| formula | space group | theory | bulk modulus B [GPa] |
|---|---|---|---|
| CuHgInS3 | Cm | ML-r2SCAN+rVV10 | 67 |